Estimated by a model fitted to DFT

| Compound | Symmetry | System | Functional | Result |
|---|---|---|---|---|
| cubic ZnTe | - | S substituting for Te directly beside the Lu-on-Zn substitution | ML-HSE06 | binding energy (positive if they attract) (Fermi level at mid-gap) 0.31 eV |
| 2H-WSe2 | - | nearest-neighbour pair of Fe substituting for W and the Al-on-W substitution | ML-predicted HSE06 | binding energy when E_F lies at mid-gap 0.09 eV |
| InGaZnO4 | P2/m | extra, interstitial F atom beside B at a Zn site, an ordered alloy | surrogate HSE06 | equilibrium binding energy at the conduction band's bottom 0.83 eV |
| α-quartz SiO2 | - | Ga replacing a Si atom next to Sr replacing a Si atom | ML-estimated HSE06 | equilibrium binding energy at the valence band's top 1.27 eV |
| 3C-GaP | - | complex of Ta occupying one Ga site and substitutional Be on the Ga site at nearest-neighbour separation | ML-HSE06 | binding energy of the pair in charge state -1 0.1 eV |
| silicon | - | complex of substitutional Bi on the Si sublattice and an extra, interstitial Cr atom | ML-estimated HSE06 | neutral binding energy 0.26 eV |
| cubic BN | - | Zn_B-V_N complex | ML-HSE06 | fixed-charge binding energy (q = 0) 3.04 eV |
| Hf0.5Zr0.5O2 in hafnia's polar orthorhombic form, with Hf and Zr in alternate (001) planes | - | Ga_O-Si_Zr pair | ML-predicted HSE06 | defect-pair binding energy for Ga_O(+5) + Si_Zr(0) → Ga_O–Si_Zr(+5) 2.42 eV |
| monoclinic HfO2 | - | 1NN complex of Y on the Hf sublattice with Fe at an interstitial site | ML-estimated HSE06 | binding energy (attraction positive) for Y_Hf(-1) + Fe_i(+3) → Y_Hf–Fe_i(+2) 0.94 eV |
| bixbyite In2O3 | - | S on O's site next to Sr on In's site | ML-HSE06 | binding energy (attraction positive) for S_O(+6) + Sr_In(-1) → S_O–Sr_In(+5) 3.04 eV |
| 4H-SiC | - | interstitial Cr next to interstitial H | ML-predicted HSE06 | pair binding energy (Cr_i(+1) + H_i(+1) → Cr_i–H_i(+2)) 0.27 eV |
| zinc-blende GaAs | - | nearest-neighbor pair of a Cl atom at an interstitial site and a missing As atom | surrogate HSE06 | Fermi-level-dependent binding energy at mid-gap 2.06 eV |
| beta-Si3N4 | P63/m | complex of Se at a site normally held by N and Li at a site normally held by Si at nearest-neighbour separation | ML-estimated HSE06 | binding energy (positive if they attract) (Li_Si(0) + Se_N(+1) → Li_Si–Se_N(+1)) 2.17 eV |
| zincite (ZnO) | - | nearest-neighbor pair of a tin atom occupying a zinc site and a niobium atom occupying a zinc site | surrogate HSE06 | neutral-state association energy 0.28 eV |
| alpha-Al2O3 | R-3c | Co interstitial as a nearest neighbour of Sn on the Al sublattice | ML-estimated HSE06 | energy gain upon Sn_Al(-1) + Co_i(0) → Sn_Al–Co_i(-1) 1.03 eV |
| wurtzite GaN | - | Ag on Ga's site next to Na on Ga's site | ML-estimated HSE06 | reaction energy gain for Ag_Ga(0) + Na_Ga(-1) → Ag_Ga–Na_Ga(-1) 0.61 eV |